Learned estimates of DFT results (not calculations).

When Ti2O (01-11) on a Ge2Sb2Te5 (0001) substrate is calculated with ML-r²SCAN+rVV10 with HSE06 band edges (remark: this method failed a lab check), the E_c − E_F at the interface is 0.0 eV.

We ran ML-r²SCAN+rVV10 with HSE06 band edges on SrAg5 (0001) on a Cs2PtCl6 (111) substrate, coincidence cell 2 (remark: this method failed a lab check) and found that its E_c − E_F at the interface is 0.7 eV.

When P6/mmm MgB2(10-11) on I41/a SrMoO4(001) is calculated with ML-r²SCAN+rVV10 with HSE06 band edges (remark: this method failed a lab check), the E_c − E_F at the interface is 0.5 eV.

We ran ML-r²SCAN+rVV10 with HSE06 band edges on Ti (0001) on a 4H SiC (0001)A substrate (remark: this method failed a lab check) and found that its E_c − E_F at the interface is 1.6 eV.

When Fm-3m TiC(100) on I-42d MgGeP2(001) is calculated with ML-r²SCAN+rVV10 with HSE06 band edges (remark: this method failed a lab check), the E_c − E_F at the interface is 1.2 eV.

When P-3m1 Ag2F(10-10) on Pm-3m BaZrO3(100) is calculated with ML-r²SCAN+rVV10 with HSE06 band edges (remark: this method failed a lab check), the E_c − E_F at the interface is 2.4 eV.

When Sn (101) on a GaF3 (10-11) substrate, coincidence cell 2 is calculated with ML-r²SCAN+rVV10 with HSE06 band edges (remark: this method failed a lab check), the E_c − E_F at the interface is 1.5 eV.

When PdTe2 (0001) on a ZnAs (010) substrate is calculated with ML-r²SCAN+rVV10 with HSE06 band edges (remark: this method failed a lab check), the E_c − E_F at the interface is 0.8 eV.

We ran ML-r²SCAN+rVV10 with HSE06 band edges on CuAu (001) on an AlF3 (01-12) substrate, coincidence cell 2 (remark: this method failed a lab check) and found that its E_c − E_F at the interface is 2.2 eV.

We ran ML-r²SCAN+rVV10 with HSE06 band edges on I4/mcm Ta2Si(101) on R-3m TlBiTe2(10-14) (remark: this method failed a lab check) and found that its E_c − E_F at the interface is -0.2 eV.

We ran ML-r²SCAN+rVV10 with HSE06 band edges on Ag (110) on a CaIn2P2 (10-10) substrate (remark: this method failed a lab check) and found that its E_c − E_F at the interface is 1.4 eV.

When CoGe (001) on a RbAgO (101) substrate is calculated with ML-r²SCAN+rVV10 with HSE06 band edges (remark: this method failed a lab check), the E_c − E_F at the interface is 0.7 eV.

We ran ML-r²SCAN+rVV10 with HSE06 band edges on TaC (100) on a HfGeO4 (112) substrate (remark: this method failed a lab check) and found that its E_c − E_F at the interface is 2.3 eV.

We ran ML-r²SCAN+rVV10 with HSE06 band edges on MnPd (001) on an orthorhombic BaTiO3 (010) substrate (remark: this method failed a lab check) and found that its E_c − E_F at the interface is 0.2 eV.

We ran ML-r²SCAN+rVV10 with HSE06 band edges on fcc Co (111) on a NaInSe2 (10-14) substrate (remark: this method failed a lab check) and found that its E_c − E_F at the interface is -0.1 eV.

We ran ML-r²SCAN+rVV10 with HSE06 band edges on Fm-3m Ir(111) on R-3c Ga2O3(0001) (remark: this method failed a lab check) and found that its E_c − E_F at the interface is 1.7 eV.

When Zr2Si (101) on a Cu2CdSnS4 (001) substrate is calculated with ML-r²SCAN+rVV10 with HSE06 band edges (remark: this method failed a lab check), the E_c − E_F at the interface is 0.4 eV.

When NbAs2 (001) on a cubic La2O3 (110) substrate is calculated with ML-r²SCAN+rVV10 with HSE06 band edges (remark: this method failed a lab check), the E_c − E_F at the interface is 1.2 eV.

When TaP (103) on a LuNiSb (110) substrate is calculated with ML-r²SCAN+rVV10 with HSE06 band edges (remark: this method failed a lab check), the E_c − E_F at the interface is 0.2 eV.

When Mo (110) on a KF (100) substrate is calculated with ML-r²SCAN+rVV10 with HSE06 band edges (remark: this method failed a lab check), the E_c − E_F at the interface is 2.6 eV.

When Ni3S2 (01-12) on a CaGeN2 (110) substrate is calculated with ML-r²SCAN+rVV10 with HSE06 band edges (remark: this method failed a lab check), the E_c − E_F at the interface is 2.3 eV.

We ran ML-r²SCAN+rVV10 with HSE06 band edges on P63/mmc Hf(0001) on P63mc InN(11-20) (remark: this method failed a lab check) and found that its E_c − E_F at the interface is -0.8 eV.

When TiSe2 (0001) on a RbSmS2 (0001) substrate is calculated with ML-r²SCAN+rVV10 with HSE06 band edges (remark: this method failed a lab check; 4f levels left out), the E_c − E_F at the interface is 2.8 eV.

When Ru (10-10) on an AlGaAs2 (001) [zincblende (100)] substrate is calculated with ML-r²SCAN+rVV10 with HSE06 band edges (remark: this method failed a lab check), the E_c − E_F at the interface is 1.0 eV.

We ran ML-r²SCAN+rVV10 with HSE06 band edges on Cu (111) on a Ba3W2O9 (01-12) substrate (remark: this method failed a lab check) and found that its E_c − E_F at the interface is 1.3 eV.

We ran ML-r²SCAN+rVV10 with HSE06 band edges on Fm-3m Au(111) on P-4m2 InGaSb2(100) [zincblende (110)] (remark: this method failed a lab check) and found that its E_c − E_F at the interface is 0.0 eV.

We ran ML-r²SCAN+rVV10 with HSE06 band edges on RuO2 (110) on a LiCl (100) substrate (remark: this method failed a lab check) and found that its E_c − E_F at the interface is 5.1 eV.

When TaN (10-10) [P-62m] on a monoclinic ZrO2 (110) substrate is calculated with ML-r²SCAN+rVV10 with HSE06 band edges (remark: this method failed a lab check), the E_c − E_F at the interface is 1.1 eV.

When Nb3Te (110) on a Ba3GeO (010) substrate is calculated with ML-r²SCAN+rVV10 with HSE06 band edges (remark: this method failed a lab check), the E_c − E_F at the interface is 0.4 eV.

When NiB (111) on a CdZnTe2 (001) [zincblende (100)] substrate is calculated with ML-r²SCAN+rVV10 with HSE06 band edges (remark: this method failed a lab check), the E_c − E_F at the interface is 1.0 eV.

When Mn2Au (001) on a LuNbO4 (11-1) [P2/c] substrate is calculated with ML-r²SCAN+rVV10 with HSE06 band edges (remark: this method failed a lab check), the E_c − E_F at the interface is 0.7 eV.

We ran ML-r²SCAN+rVV10 with HSE06 band edges on Al (110) on a GaAs (111)A substrate, coincidence cell 2 (remark: this method failed a lab check) and found that its E_c − E_F at the interface is 0.8 eV.